ML estimates for materials that may not exist.

With ML-r²SCAN, we obtain for the (011) surface of Mo6RhSb [P1] an electron work function of 4.30 eV. With ML-r²SCAN+rVV10, we obtain for triclinic C10H12Br2O2 [P-1] an estimated band gap Eg of 3.38 eV.